Estimated by a model fitted to DFT

With surrogate r2SCAN+rVV10, we obtain for hexagonal ZrB2 (0001)/rhombohedral YOF (0001) (remark: this method failed a lab check: work of separation) a W_sep of 0.82 J m-2.
Calculations on orthorhombic Mo2C (010)/rhombohedral Ti5Al2C3 (0001) with surrogate r2SCAN+rVV10 yield a W_sep of 4.72 J m-2.
Calculations on hexagonal Zn (0001)/hexagonal Sc5Si3 (0001) with surrogate r2SCAN+rVV10 yield a W_sep of 2.32 J m-2.
Calculations on hexagonal Ru2B3 (10-10)/α-Pa (110) with surrogate r2SCAN+rVV10 yield a W_sep of 5.13 J m-2.